Machine-learning estimates for materials that may not exist (not first-principles results)

ML-RPBE run on monoclinic PdCuGa₆ (311̄) (C2/m) finished: hydrogen adsorption energy calculated with the RPBE functional = 0.19 eV
ML-r2SCAN and HSE06 run on Sc2SnSe4 (P-3) finished: total (electronic + ionic) dielectric constant = 45.0